Approximate values from a learned model for known or invented materials (not first-principles results).

Na3LiHf2S6 (space group C2/m), As on S's site
functional: an ML model of the study of a defect (r2SCAN, against HSE06's band edges)
remark: further charges may be stable
defect's formation energy in mid-gap, under the growth that favours it: 1.3 eV

rubidium selenide (110) (Fm$\bar{3}$m) contacted by niobium(110) (Im$\bar{3}$m)
functional: ML-r2SCAN+rVV10 with HSE06 band edges
remark: this method failed a lab check
electron barrier: 0.0 eV

NaBe2BS4 (space group Pmn21)
functional: ML-r²SCAN
remark: without LO-TO splitting
highest zone-center phonon: 720 cm⁻¹

(0001)-oriented rhombohedral Er$_{2}$TeSe surface (space group R3m, #160)
functional: ML-r2SCAN+rVV10
work function: 4.5 eV

Zr2ZnIr3Si4 (space group P-4m2)
functional: ML-r²SCAN
formation energy: -0.8 eV per atom

Ba5Ga4Te4Se7 (space group Imm2)
functional: ML-r2SCAN+rVV10
hole mass: 0.9 m_e

N-doped Mo at 600 K
functional: ML-r²SCAN
free energy of segregation to grain boundaries: -2.1 eV

Al$_{x}$Ga$_{1-x}$N (x = 0.5625)/In$_{0.125}$Al$_{0.375}$Ga$_{0.5}$N heterojunction, (10$\bar{1}$0) orientation, at the in-plane lattice constant of GaN
functional: ML-HSE06+SOC
remark: this method failed a lab check
hole barrier from the first layer into the second: -0.2 eV

trigonal TaMo$_{2}$Ag$_{3}$O$_{9}$ (space group P$\bar{3}$, #147)
functional: ML-r2SCAN+U
predicted band gap: 0.3 eV

amorphous Zr51Ta29Bi20 oxide
functional: ML-r2SCAN+rVV10
remark: a learned potential made the glass
density: 7.0 g/cm³

monoclinic FeAsS (iron sulfarsenide) (space group P2$_{1}$/c, #14)
functional: ML-r²SCAN
electronic permittivity: 21

Ca3N (space group R-3c)
functional: ML-r²SCAN
shear modulus: 16 GPa

cubic potassium tantalum oxide
functional: ML-r2SCANh
electronic permittivity: 4.6

monoclinic Sr$_{2}$NaIO$_{6}$ (space group P2$_{1}$/c, #14)
functional: ML-r²SCAN
hole mass: 8 m_e

amorphous silicon lanthanum aluminum oxide (Si$_{0.74}$La$_{0.18}$Al$_{0.08}$O$_{1.87}$)
functional: ML-r²SCAN
remark: a learned potential made the glass
formation energy: -3.1 eV/atom

amorphous Hf91Mg9 oxynitride with 23% N
functional: ML-r2SCAN+rVV10
remark: a learned potential made the glass
formation energy: -3.2 eV/atom

LaTa4GaO13 (space group P1)
functional: ML-HSE
electronic permittivity: 4.6

orthorhombic V$_{2}$HoCaO$_{6}$ (space group Cmcm, #63)
functional: ML-r2SCAN+U and HSE06
static dielectric constant: 26

Fe(110) on TaN-ended TaN(11−21) (ε-TaN structure)
functional: ML-r2SCAN+rVV10
remark: this method failed a lab check
work of separation: 3.6 J/m²

orthorhombic Pd$_{3}$SnGa$_{2}$AlMg (space group Cmm2, #35)
functional: ML-r²SCAN
phonon-limited resistivity at 300 K: 15 μΩ cm

rhombohedral KSbV$_{2}$O$_{8}$ (space group R$\bar{3}$, #148), single K ↔ Sb site swap, charge: 0
functional: ML-r²SCAN
energy to exchange two nearby atoms: 5.6 eV

orthorhombic HfGe$_{2}$ (hafnium digermanide) (space group Cmcm, #63), neutral Hf vacancy, Hf-rich conditions
functional: ML-r²SCAN
formation energy: 2.4 eV

(0001)-oriented rhombohedral HgAu$_{2}$Pt$_{2}$ surface (space group R$\bar{3}$m, #166)
functional: ML-r²SCAN
surface energy: 0.8 J/m²

crystalline V$_{3}$NbN$_{4}$/a-HfO$_{2}$ stack, with 2 O/nm² at the interface
functional: ML-r²SCAN
remark: a learned potential made the glass
unrelaxed work of separation: 3.0 J/m²

monoclinic SbPSeS$_{2}$ (space group C2, #5)
functional: ML-r²SCAN
electronic permittivity: 7.9

tetragonal Ca$_{2}$Ba$_{2}$Si$_{3}$Ge$_{2}$O$_{14}$ (space group P4/mbm, #127)
functional: ML-r²SCAN
remark: without LO-TO splitting
highest zone-center phonon: 1059 cm⁻¹

Sr-doped Cu at 400 K
functional: ML-r²SCAN
free energy of segregation to grain boundaries: -2.0 eV

orthorhombic Ga$_{2}$InCa$_{8}$ (space group Immm, #71)
functional: ML-r²SCAN
plasma frequency: 1.8 eV

lead hafnate/strontium hafnate heterojunction, (001) orientation, at the in-plane lattice constant of SrSnO$_{3}$
functional: an ML model of a dielectric-dependent hybrid+SOC
remark: this method failed a lab check
hole barrier from the first layer into the second: 1.3 eV

orthorhombic ThGe$_{3}$ (space group Cmcm, #63)
functional: ML-r²SCAN
predicted band gap: 0.0 eV

potassium sulfate (001) (Pnma) contacted by YMg(110) (Pm$\bar{3}$m)
functional: ML-r2SCAN+rVV10 with HSE06 band edges
remark: this method failed a lab check
electron barrier: 1.5 eV

hexagonal Pb$_{3}$Co$_{2}$AlTa$_{2}$S$_{8}$ (space group P$\bar{6}$m2, #187)
functional: ML-r2SCAN+D4
predicted band gap: 0.0 eV